# Surrogate-model predictions for known or invented materials

Ba7Ni2Se2 (Imm2) by ML-r²SCAN => logarithmic volume derivative of the magnetic moment 0.79
CuMnBiF₆ (P3, No. 143) by ML-r2SCAN+U+rVV10 => average speed of sound 2.10 km s⁻¹
PbMo2O5(GeO3)2 (P-1) by ML-r2SCAN+rVV10 shifted to the HSE06 gap => Abbe number 20.1
RbBiMgBr₆ (P312, No. 149) by ML-r2SCAN shifted to the HSE06 gap + SOC => direct absorption onset at α = 10 μm⁻¹ 3.31 eV